ML-r2SCAN+rVV10 gives a dilute W solute in Bi-II a heat of solution ΔH_sol from the pure element of 3.55 eV.
ML-r2SCAN+rVV10 predicts that AgInSc4Te8 (C2) (remark: without LO-TO splitting) has an ω_max(Γ) of 245 1/cm.